ML estimates (not first-principles results).

Within ML-DFT-r2SCAN, As1 Mg1 Pd1 (I4/mmm, #139) is found to have an ε2 at 5 eV excluding the intraband (Drude) term of 7.90. Within ML-DFT-r2SCAN, Cu4 Fe3 Nd4 Ni9 (I4mm, #107) is found to have an ε2 at 5 eV excluding the intraband (Drude) term of 6.47.